Estimated by a model fitted to DFT

Compound & Space group & Case & Functional & Remark & Result \\
\hline
HfZrO$_4$ & Pc & substitutional arsenic on the zirconium site neighboring a native oxygen interstitial (As$_{Zr}$–O$_{i}$), alloy in an ordered configuration & ML-predicted DFT-HSE06 & shallow levels aren't counted & (-1/-3) transition level above the valence band 3.65 eV \\
InGaZnO$_4$ & P2/m & substitutional nitrogen on the oxygen site neighboring an interstitial manganese atom (N$_{O}$–Mn$_{i}$), alloy in an ordered configuration & surrogate DFT-HSE06 & shallow levels aren't counted & (+7/+3) transition level above the valence band 0.17 eV \\
monoclinic ZrO2 & P21/c & Li on Zr's site next to interstitial F & surrogate DFT-HSE06 & shallow levels aren't counted & (-2/-4) transition level above the valence band 2.44 eV \\
diamond cubic Si & Fd-3m & sulfur at a substitutional site neighboring an interstitial vanadium atom & surrogate DFT-HSE06 & shallow levels aren't counted & (+2/+1) double donor level above the valence band 0.04 eV \\
2H-WSe2 & P63/mmc & In on W's site next to N on Se's site & ML-predicted DFT-HSE06 & shallow levels aren't counted & (-2/-3) triple acceptor level above the valence band 1.2 eV \\
zinc-blende GaP & F-43m & substitutional cadmium on the gallium site neighboring an interstitial fluorine atom (Cd$_{Ga}$–F$_{i}$) & ML-DFT-HSE06 & shallow levels aren't counted & (0/-2) transition level above the valence band 0.78 eV \\
HfO2 & Pca21 & Sn on Hf's site next to interstitial Ni & estimated DFT-HSE06 & shallow levels aren't counted & (-2/-3) triple acceptor level above the valence band 5.56 eV \\
wurtzite AlN & - & substitutional arsenic on the nitrogen site neighboring a nitrogen vacancy defect (As$_{N}$–Vac$_{N}$) & ML-estimated DFT-HSE06 & shallow levels aren't counted & acceptor ionization energy (0/-1) 4.46 eV \\
beta-Si$_3$N$_4$ & P6$_3$/m & substitutional magnesium on the silicon site neighboring substitutional yttrium on the silicon site (Mg$_{Si}$–Y$_{Si}$) & estimated DFT-HSE06 & shallow levels aren't counted & (-2/-3) triple acceptor level above the valence band 2.56 eV \\
cubic diamond (C) & - & fluorine at a substitutional site neighboring an interstitial sodium atom (F$_{C}$–Na$_{i}$) & ML-DFT-HSE06 & shallow levels aren't counted & (+1/0) donor level above the valence band 2.01 eV \\
molybdenite (MoS$_2$) & P6$_3$/mmc & substitutional tin on the molybdenum site neighboring a sulfur vacancy defect (Sn$_{Mo}$–Vac$_{S}$) & estimated DFT-HSE06 & shallow levels aren't counted & (-1/-2) double acceptor level above the valence band 0.77 eV \\
wurtzite GaN & P6$_3$mc & substitutional sodium on the gallium site neighboring substitutional zinc on the gallium site (Na$_{Ga}$–Zn$_{Ga}$) & ML-DFT-HSE06 & shallow levels aren't counted & (-1/-2) double acceptor level above the valence band 1.04 eV \\
monoclinic Ga$_2$O$_3$ & - & substitutional nitrogen on the oxygen site neighboring an interstitial beryllium atom (N$_{O}$–Be$_{i}$) & surrogate DFT-HSE06 & shallow levels aren't counted & (+3/+1) transition level above the valence band 0.94 eV \\
wurtzite BeO & P6$_3$mc & substitutional boron on the beryllium site neighboring substitutional chlorine on the oxygen site (B$_{Be}$–Cl$_{O}$) & estimated DFT-HSE06 & shallow levels aren't counted & (0/-2) transition level above the valence band 7.48 eV \\
diamond-cubic Ge & - & aluminum at a substitutional site neighboring magnesium at a substitutional site (Al$_{Ge}$–Mg$_{Ge}$) & ML-estimated DFT-HSE06 & shallow levels aren't counted & acceptor ionization energy (0/-1) 0 eV \\
4H-SiC & - & substitutional arsenic on the silicon site neighboring an interstitial iron atom (As$_{Si}$–Fe$_{i}$) & ML-predicted DFT-HSE06 & shallow levels aren't counted & (+1/0) donor level above the valence band 3.05 eV \\
rhombohedral LaAlO3 & R-3c & interstitial K next to interstitial N & surrogate DFT-HSE06 & shallow levels aren't counted & (+3/+2) triple donor level above the valence band 1.24 eV \\
c-In$_2$O$_3$ & - & substitutional lutetium on the indium site neighboring an indium vacancy defect (Lu$_{In}$–Vac$_{In}$) & surrogate DFT-HSE06 & shallow levels aren't counted & (+2/+1) double donor level above the valence band 0.55 eV \\
α-quartz SiO$_2$ & - & substitutional sulfur on the oxygen site neighboring an interstitial fluorine atom (S$_{O}$–F$_{i}$) & surrogate DFT-HSE06 & shallow levels aren't counted & (+2/+1) double donor level above the valence band 0.43 eV \\
zinc-blende GaAs & - & substitutional selenium on the arsenic site neighboring substitutional tin on the gallium site (Se$_{As}$–Sn$_{Ga}$) & estimated DFT-HSE06 & shallow levels aren't counted & (+2/0) transition level above the valence band 1.03 eV \\
h-BN & P63/mmc & Ge on B's site next to Hf on B's site & surrogate DFT-HSE06 & shallow levels aren't counted & (-1/-2) double acceptor level above the valence band 5.19 eV \\
alpha-Al2O3 & R-3c & C on Al's site next to Li on Al's site & ML-DFT-HSE06 & shallow levels aren't counted & (-1/-2) double acceptor level above the valence band 5.78 eV \\
rutile GeO$_2$ & P4$_2$/mnm & substitutional carbon on the oxygen site neighboring substitutional scandium on the germanium site (C$_{O}$–Sc$_{Ge}$) & surrogate DFT-HSE06 & shallow levels aren't counted & (+1/0) donor level above the valence band 2.41 eV \\
ceria (CeO$_2$) & - & substitutional lanthanum on the cerium site neighboring an interstitial copper atom (La$_{Ce}$–Cu$_{i}$) & surrogate DFT-HSE06 & shallow levels aren't counted & (0/-2) transition level above the valence band 3.46 eV \\
CaF2 & Fm-3m & Re on Ca's site next to W on Ca's site & ML-DFT-HSE06 & shallow levels aren't counted & (+3/+2) triple donor level above the valence band 4.69 eV \\
C-type Y$_2$O$_3$ & - & substitutional iron on the yttrium site neighboring substitutional lutetium on the yttrium site (Fe$_{Y}$–Lu$_{Y}$) & ML-predicted DFT-HSE06 & shallow levels aren't counted & (-1/-2) double acceptor level above the valence band 5.33 eV \\
wurtzite ZnO & - & substitutional antimony on the zinc site neighboring an interstitial lithium atom (Sb$_{Zn}$–Li$_{i}$) & ML-estimated DFT-HSE06 & shallow levels aren't counted & (+4/+3) transition level above the valence band 1.12 eV \\
zinc-blende GaSb & F-43m & Mn on Ga's site next to P on Ga's site & ML-estimated DFT-HSE06 & shallow levels aren't counted & (+1/-1) transition level above the valence band 0.62 eV \\
HfSiO4 & I41/amd & F on O's site next to interstitial Fe & ML-DFT-HSE06 & shallow levels aren't counted & (+3/+2) triple donor level above the valence band 2.14 eV \\
zinc-blende AlAs & - & substitutional hafnium on the aluminum site neighboring substitutional selenium on the arsenic site (Hf$_{Al}$–Se$_{As}$) & estimated DFT-HSE06 & shallow levels aren't counted & (+2/+1) double donor level above the valence band 1.34 eV \\